## tetragonal K₂Ni₂TiTe₄ [P4₂/mcm]
ML-HSE06 results
predicted band gap: 1.07 eV

## ZrMo₂(111) on HfTe₂(0001)
ML-r²SCAN+rVV10 results
remark: this method failed a lab check
ideal work of separation: 1.79 J m-2

## triclinic CaB₄O₇ [P1̄]
ML-r2SCAN results
electronic part of the relative permittivity at the r²SCAN level: 2.87

## tetragonal Mg₃B₂N₄ [P4₂/n], (100) surface plane
ML-r2SCAN results
IP: 4.32 eV

## amorphous Nb76Hf18Pb6 oxide
ML-r²SCAN+rVV10 results
remark: a learned potential made the glass
formation energy: -2.94 eV atom⁻¹

## Bi3IrRhPb3 [I213], (100) surface
ML-r²SCAN+rVV10 results
E_surf: 0.73 J m-2

## MoO₃(100) with a FeNi₃(100) overlayer
ML-r²SCAN+rVV10 with HSE06 band edges results
remark: this method failed a lab check
n-type barrier height: 0.22 eV

## rhombohedral Tl₂SrSe₂ [R3̄m]
ML-r2SCAN results
shear elastic modulus: 13.7 GPa

## Cu₂O(110)/CaMg₂N₂(0001) heterostructure
ML-r²SCAN+rVV10 with HSE06 band edges results
valence band offset ΔE_v (positive if lower in CaMg₂N₂): -0.17 eV

## Mo(110) coating on NiGe(111)
ML-r²SCAN+rVV10 results
remark: this method failed a lab check
ideal work of separation: 3.84 J m-2

## fresnoite-type Sr₂TiSi₂O₈
ML-r2SCAN results
hole effective mass: 3.8 m₀

## glassy Si₂₇.₉Sn₅.₇Ca₄.₆O₄₂.₁N₁₉.₈
ML-r²SCAN+rVV10 results
remark: a learned potential made the glass
formation energy: -2.19 eV atom⁻¹

## β-Al₀.₇₅In₀.₂₅GaO₃/β-Al₁.₂₅In₀.₅Ga₀.₂₅O₃ heterojunction, (010) orientation, at the in-plane lattice constant of β-Al₀.₅Ga₁.₅O₃
an ML model of a dielectric-dependent hybrid + SOC results
remark: this method failed a lab check
conduction band offset ΔE_c (positive if lower in β-Al₀.₇₅In₀.₂₅GaO₃): -0.16 eV

## glassy Al-Hf-Zr-Pb-O (cation ratio Al:Hf:Zr:Pb = 52:25:14:9)
ML-r²SCAN+rVV10 results
remark: a learned potential made the glass
formation energy: -3.31 eV atom⁻¹

## triclinic Lu₃Ag₃Bi₄Te₈Se₄ [P1̄]
ML-r²SCAN and r²SCAN+rVV10 results
low-frequency dielectric constant: 43.3

## orthorhombic B₂O₃ [Cmc2₁], C on the O site (C_O)
ML-HSE06 results
remark: further charges may be stable
acceptor ionization energy (0/-): 3.69 eV